Approximate values from a learned model (not first-principles results)

[an ML model of a dielectric-dependent hybrid with spin–orbit coupling] β-(InxGa1−x)2O3 (x = 0.25)/β-Ga2O3 heterojunction on a (−201) β-Al0.25Ga1.75O3 substrate (remark: this method failed a lab check): electron barrier from the first layer into the second = 0.2 eV